Values estimated by a neural network for known or invented materials (not first-principles results):

With ML-r2SCAN, we obtain for Ag3NO4 (R3c, #161) a static dielectric constant κ of 10.

With ML-r²SCAN+rVV10 and PBEsol+U, we obtain for HgCs2H2Cl2F (P-1, #2) a static dielectric constant κ of 7.